CrZrF6 [I4/mmm, tetragonal], point defect V_Zr⁰, Zr-rich by ML-r2SCAN+U -> E_f 9.26 eV
KPbNb2O6 [Fm-3m, cubic], point defect V_O⁰, O-rich by ML-r2SCAN meta-GGA -> E_f 5.72 eV
RuSe2 [Pnnm, orthorhombic], point defect V_Ru⁰, Ru-rich by ML-r2SCAN meta-GGA -> E_f 2.24 eV
LiZn2AlSe4 [I-42m, tetragonal], point defect V_Se⁰, Se-rich by ML-r2SCAN meta-GGA -> E_f 3.87 eV
Ti2Ir [Cmcm, orthorhombic], point defect V_Ti⁰, Ti-rich by ML-r2SCAN meta-GGA -> E_f 2.49 eV
Nb5Zn3 [P63/mcm, hexagonal], point defect V_Nb⁰, Nb-rich by ML-r2SCAN meta-GGA -> E_f 2.31 eV
Sb6TeO12 [R-3, rhombohedral], point defect V_Sb⁰, Sb-rich by ML-r2SCAN meta-GGA -> E_f 4.09 eV
Ca2As2Se6 [P21/c], neutral Ca vacancy, Ca-rich by ML-r2SCAN+rVV10 -> E_f 6.74 eV